Surrogate-model predictions

We ran estimated r2SCAN+rVV10 on B-terminated AlB2 (0001) (aluminium diboride type) with an Os (0001) overlayer (remark: this method has passed no lab check, and failed one on pairs that react) and found that its ideal work of separation is 3.97 J m⁻².
When Pnma MoGe2(101) on Pm-3m Ni3Si(100) is calculated with estimated r2SCAN+rVV10, the ideal work of separation is 4.59 J m⁻².
When an Ir (100)/CuInTe2 (001) junction is calculated with estimated r2SCAN+rVV10 (remark: this method failed a lab check: work of separation), the ideal work of separation is 3.33 J m⁻².
When a Ru7B3 (0001)/Nb3B4 (001) junction is calculated with estimated r2SCAN+rVV10, the ideal work of separation is 5.33 J m⁻².
We ran estimated r2SCAN+rVV10 on a VTc (110)/Sn (110) junction and found that its ideal work of separation is 3.13 J m⁻².
We ran estimated r2SCAN+rVV10 on a Ta2B (101)/TaO2 (101) junction and found that its ideal work of separation is 3.42 J m⁻².
We ran estimated r2SCAN+rVV10 on P63/mmc Zr2InN(0001) on P63/mmc Be(0001) and found that its ideal work of separation is 3.89 J m⁻².
We ran estimated r2SCAN+rVV10 on an Y2C (10-14)/Ta3Al2C (100) junction and found that its ideal work of separation is 3 J m⁻².
When a SrHBr (001)/As2Se3 (010) junction is calculated with estimated r2SCAN+rVV10, the ideal work of separation is 0.25 J m⁻².
We ran estimated r2SCAN+rVV10 on a La2O2S (0001)/NaLuS2 (0001) junction and found that its ideal work of separation is 0.52 J m⁻².
We ran estimated r2SCAN+rVV10 on a Nb3Sn (110)/Ti3AlC2 (0001) junction and found that its ideal work of separation is 4 J m⁻².
When Im-3m Ta(100) on P63/mmc CuS(0001) is calculated with estimated r2SCAN+rVV10, the ideal work of separation is 4.66 J m⁻².
We ran estimated r2SCAN+rVV10 on P-4m2 Ga2AsP(001) [zincblende (100)] on I4/mmm Ba2HfS4(001) and found that its ideal work of separation is 0.62 J m⁻².
When Fm-3m CoSi2(111) on P63/mmc Hf(10-10) is calculated with estimated r2SCAN+rVV10, the ideal work of separation is 4.03 J m⁻².
We ran estimated r2SCAN+rVV10 on a Cu2ZnGeS4 (001)/KF (100) junction and found that its ideal work of separation is 0.42 J m⁻².
When RhSi (110) (FeSi type) with a Pt3Sn (111) overlayer is calculated with estimated r2SCAN+rVV10 (remark: this method has passed no lab check, and failed one on pairs that react), the ideal work of separation is 2.92 J m⁻².
When a Hf3Si2 (100)/Rb2O (110) junction is calculated with estimated r2SCAN+rVV10 (remark: this method failed a lab check: work of separation), the ideal work of separation is 2.08 J m⁻².
When an Ag (110)/SrGa4 (112) junction is calculated with estimated r2SCAN+rVV10, the ideal work of separation is 1.6 J m⁻².
We ran estimated r2SCAN+rVV10 on TiAl(101) on MoSi2(101) (molybdenum disilicide structure) (remark: this method has passed no lab check, and failed one on pairs that react) and found that its ideal work of separation is 3.46 J m⁻².
We ran estimated r2SCAN+rVV10 on a BiI3 (01-12)/Li3P (10-10) junction and found that its ideal work of separation is 0.78 J m⁻².
We ran estimated r2SCAN+rVV10 on Sc2Si2O7 (110) (thortveitite type) with a Ti (0001) overlayer (remark: this method failed a lab check: a work of adhesion's change between two substrates) and found that its ideal work of separation is 1.86 J m⁻².
We ran estimated r2SCAN+rVV10 on YPO4 (100) (zircon type) with a W (110) overlayer (remark: this method failed a lab check: a work of adhesion's change between two substrates) and found that its ideal work of separation is 1.03 J m⁻².
When V2C (111) (ζ-Fe2N type) with a Sn (100) overlayer is calculated with estimated r2SCAN+rVV10 (remark: this method has passed no lab check, and failed one on pairs that react), the ideal work of separation is 2.48 J m⁻².
When a Bi2TeO5 (100)/ZrS3 (001) junction is calculated with estimated r2SCAN+rVV10, the ideal work of separation is 0.26 J m⁻².
When a SrSn (111)/IrO2 (100) junction is calculated with estimated r2SCAN+rVV10, the ideal work of separation is 2.64 J m⁻².
We ran estimated r2SCAN+rVV10 on an Ir2Si (010)/LiTl (100) junction and found that its ideal work of separation is 2.28 J m⁻².
When a ZrGe2 (010)/NaCl (110) junction is calculated with estimated r2SCAN+rVV10 (remark: this method failed a lab check: work of separation), the ideal work of separation is 0.41 J m⁻².
We ran estimated r2SCAN+rVV10 on a LaTe (100)/KH (100) junction (remark: this method failed a lab check: work of separation) and found that its ideal work of separation is 0.45 J m⁻².
When a BiGaO3 (001)/TlCl (100) junction is calculated with estimated r2SCAN+rVV10, the ideal work of separation is 0.34 J m⁻².
When a Na (111)/HfMo2 (111) junction is calculated with estimated r2SCAN+rVV10, the ideal work of separation is 1.62 J m⁻².
When a Hf5Si3 (10-11)/RbHoS2 (10-14) junction is calculated with estimated r2SCAN+rVV10 (remark: this method failed a lab check: work of separation), the ideal work of separation is 1.46 J m⁻².
When a Co2AlSi2 (11-20)/MoSi2 (101) junction is calculated with estimated r2SCAN+rVV10, the ideal work of separation is 3.28 J m⁻².